Values estimated by a neural network for known or invented materials (not calculations):

ML-r²SCAN run on Ba6Sr2In4Ni9Pd3 (P2) finished: formation energy per atom = -0.27 eV per atom
ML-r2SCAN+rVV10 run on film of Bi(0001) on YAlO3(100) (orthorhombic perovskite structure) (remark: this method failed a lab check) finished: W_sep = 0.42 J/m²
ML-HSE06 + SOC run on AlP/In0.25Ga0.75P heterojunction on GaAs(001) (remark: this method failed a lab check) finished: valence band offset of AlP with respect to In0.25Ga0.75P = -0.51 eV
ML-r2SCAN with HSE06 band edges run on YRh5 contact to ZnO(000-1) (remark: this method failed a lab check) finished: electron Schottky barrier = -0.12 eV
ML-r²SCAN run on NpTi2Al2Cu3Se6S3 (P-4, #81) finished: predicted energy band gap = 0.59 eV
ML-r2SCAN+rVV10 run on C2H2BrN3Zn (R-3) finished: predicted energy band gap = 4.70 eV
ML-r2SCAN+rVV10 run on P21/c HfO2(11-1) on P-3m1 La2O3(0001) (remark: this method failed a lab check) finished: W_sep = 2.08 J/m²
ML-r2SCAN+rVV10 run on Li2TaO3 (Cmcm, #63), (110) slab finished: surface energy σ = 0.91 J/m²